Neural-network predictions for known or invented materials (not calculations)

formula; space group; case; functional; result
Cs4FeRuO6; Amm2; -; ML-r2SCAN+U; Pugh's ductility index (B/G) 2.6
BiSiTe3; R-3; at 300 kelvin; ML-r2SCAN+rVV10; volumetric specific heat at constant volume 1.2 MJ/(m³ K)